# A fitted model's guesses for possibly hypothetical materials

Calculations on the (310) Ni2YO4 surface (space group Fd-3m) with an ML model of the study of adsorption in HSE06 (starting from r2SCAN's structures) yield an adsorption energy of F by HSE06 of -0.48 eV.

With ML-RPBE, we obtain for the (301) LiPt6Ga2 surface (space group P42/mnm) an adsorption energy of N by RPBE of 0.54 eV.

Calculations on the (10-12) Ca3Al5 surface (space group P63/mmc) with ML-r²SCAN yield an adsorption energy of F by r2SCAN of -2.85 eV.

With ML-RPBE, we obtain for the (210) LuHfPb surface (space group F-43m) an adsorption energy of C by RPBE of 1.09 eV.

Calculations on the (001) tungsten digermanide surface (space group Pnma) with ML-r²SCAN yield an adsorption energy of CO by r2SCAN of -1.70 eV.

With ML-RPBE, we obtain for the (001) Rh2YSb surface (space group P4/nmm) an adsorption energy of H by RPBE of 0.10 eV.

Calculations on the (10-14) In3Ga4Fe2Ni5Pd6 surface (space group R-3m) with ML-BEEF-vdW, on RPBE's structures yield an adsorption energy of CO by BEEF-vdW of -1.41 eV.

With ML-RPBE, we obtain for the (011) BaCa2Ga2Si2 surface (space group Pnma) an adsorption energy of H by RPBE of -0.29 eV.

With an ML model of the study of adsorption in HSE06+D4 (starting from r2SCAN's structures), we obtain for the (151) TiGaSi surface (space group Cmcm) an adsorption energy of O by HSE06+D4 of -1.47 eV.

Calculations on the (0001) Hf2TlB surface (space group P63/mmc) with an ML model of the study of adsorption in HSE06+D4 (starting from r2SCAN's structures) yield an adsorption energy of N by HSE06+D4 of -3.28 eV.

Calculations on the (10-11) Ca2Cu2S3 surface (space group P63/mmc) with an ML model of the study of adsorption in HSE06 (starting from r2SCAN's structures) yield an adsorption energy of H by HSE06 of 0.59 eV.

With an ML model of the study of adsorption in HSE06 (starting from r2SCAN+rVV10's structures), we obtain for the (10-2) TlGdP2S6 surface (space group P21) an adsorption energy of H by HSE06 of 1.10 eV.

With an ML model of the study of adsorption in HSE06 (starting from r2SCAN's structures), we obtain for the (210) MnCo10Al9 surface (space group I4/m) an adsorption energy of O by HSE06 of -0.79 eV.

Calculations on the (10-10) TaCoB surface (space group P-62m) with ML-r²SCAN yield an adsorption energy of CO by r2SCAN of -2.65 eV.

Calculations on the (111) surface of Sr2Si (space group Fm-3m) with an ML model of the study of adsorption in HSE06 (starting from r2SCAN's structures) yield an adsorption energy of S by HSE06 of -2.04 eV.

With an ML model of the study of adsorption in HSE06+D4 (starting from r2SCAN's structures), we obtain for the (001) tungsten diphosphide surface (space group I4/mmm) an adsorption energy of H by HSE06+D4 of -0.46 eV.

Calculations on the (011) Ni3PdGe4 surface (space group Pm) with an ML model of the study of adsorption in HSE06 (starting from r2SCAN's structures) yield an adsorption energy of CO by HSE06 of -1.05 eV.

With ML-BEEF-vdW, on RPBE's structures, we obtain for the (110) Mg2Pt2Al surface (space group Immm) an adsorption energy of H by BEEF-vdW of -0.19 eV.

With ML-RPBE, we obtain for the (01-13) surface of Ca4La2N3 (space group P3m1) an adsorption energy of C by RPBE of 2.63 eV.

Calculations on the (001) ScCo4Ga3 surface (space group P4/mmm) with ML-RPBE yield an adsorption energy of S by RPBE of -2.58 eV.

With ML-RPBE, we obtain for the (107) MgZr6Zn6Pd11Pt5 surface (space group I4/mmm) an adsorption energy of OH by RPBE of -1.30 eV.

With ML-r²SCAN, we obtain for the (001) surface of TiZr2Nb2Ni14Te (space group P-4m2) an adsorption energy of H2O by r2SCAN of -0.32 eV.

With an ML model of the study of adsorption in HSE06 (starting from r2SCAN+rVV10's structures), we obtain for the (151) AlTaWO6 surface (space group Cmmm) an adsorption energy of O by HSE06 of -0.25 eV.

With an ML model of the study of adsorption in HSE06 (starting from r2SCAN's structures), we obtain for the (001) surface of SrRuB (space group P4/nmm) an adsorption energy of H2O by HSE06 of -0.71 eV.

With ML-RPBE, we obtain for the (001) surface of Ca8In3GaBi12 (space group C2/c) an adsorption energy of H by RPBE of 0.18 eV.

Calculations on the (001) surface of NbRhTe5 (space group Cmcm) with ML-r²SCAN yield an adsorption energy of Cl by r2SCAN of 0.21 eV.

Calculations on the (100) HfV5C4 surface (space group C2/m) with ML-r²SCAN yield an adsorption energy of H by r2SCAN of -1.21 eV.

With an ML model of the study of adsorption in HSE06+D4 (starting from r2SCAN's structures), we obtain for the (210) ordered Zn0.75Mg0.25Te surface (space group P-43m) an adsorption energy of O by HSE06+D4 of 1.11 eV.

Calculations on the (101) Ba3SnTe4 surface (space group P4/mmm) with an ML model of the study of adsorption in HSE06 (starting from r2SCAN's structures) yield an adsorption energy of O by HSE06 of 1.31 eV.

Calculations on the (10-11) Cd2Ge surface (space group P-3m1) with ML-RPBE yield an adsorption energy of H by RPBE of 0.47 eV.

Calculations on the (001) surface of Mo2As3P (space group Cm) with ML-r²SCAN yield an adsorption energy of OOH by r2SCAN of 3.35 eV.

With ML-r²SCAN, we obtain for the (301) surface of Co3Ge2As (space group Pnma) an adsorption energy of F by r2SCAN of -0.64 eV.